Machine-learning estimates for materials that may not exist.

When glassy Si-Hf-O-N (cation ratio Si:Hf = 53:47, N/(N+O) = 0.55) is calculated with ML-r2SCAN (remark: a learned potential made the glass), the ε(0) is 14.0. We ran ML-r2SCAN on glassy GaInSiOx (Ga:In:Si = 65:18:17) (remark: a learned potential made the glass) and found that its ε(0) is 10.6. We ran ML-r2SCAN on glassy HfYOx (Hf:Y = 74:26) (remark: a learned potential made the glass) and found that its ε(0) is 19.3. We ran ML-r2SCAN on amorphous Si64Fe36 oxide (remark: a learned potential made the glass) and found that its ε(0) is 5.69. We ran ML-r2SCAN on glassy InBaGaSnOx (In:Ba:Ga:Sn = 83:8:6:3) (remark: a learned potential made the glass) and found that its ε(0) is 15.5. We ran ML-r2SCAN on amorphous Si90Nb10 oxynitride with 64% N (remark: a learned potential made the glass) and found that its ε(0) is 8.3. We ran ML-r2SCAN on amorphous Si52Ge40As8 oxide (remark: a learned potential made the glass) and found that its ε(0) is 4.67. When glassy Si-Hf-O-N (cation ratio Si:Hf = 66:34, N/(N+O) = 0.39) is calculated with ML-r2SCAN (remark: a learned potential made the glass), the ε(0) is 10.2. When glassy Bi-Ca-O-N (cation ratio Bi:Ca = 81:19, N/(N+O) = 0.46) is calculated with ML-r2SCAN (remark: a learned potential made the glass), the ε(0) is 24.2. When glassy Al-Si-O-N (cation ratio Al:Si = 76:24, N/(N+O) = 0.7) is calculated with ML-r2SCAN (remark: a learned potential made the glass), the ε(0) is 9.7. We ran ML-r2SCAN on glassy SiAlZnOx (Si:Al:Zn = 53:24:23) (remark: a learned potential made the glass) and found that its ε(0) is 6.21. We ran ML-r2SCAN on amorphous Ta52Zr24Hf18Ge6 oxide (remark: a learned potential made the glass) and found that its ε(0) is 18.7. When glassy NbSnOx (Nb:Sn = 74:26) is calculated with ML-r2SCAN (remark: a learned potential made the glass), the ε(0) is 19.7. When glassy Y-O-N (N/(N+O) = 0.18) is calculated with ML-r2SCAN (remark: a learned potential made the glass), the ε(0) is 19.6. When amorphous Co63B19W18 oxide is calculated with ML-r2SCAN (remark: a learned potential made the glass), the ε(0) is 10.4. We ran ML-r2SCAN on glassy B0.337C0.326N0.337:H (14 at.% H, density 2.895 g/cm³) (remark: a learned potential made the glass) and found that its ε(0) is 8.5.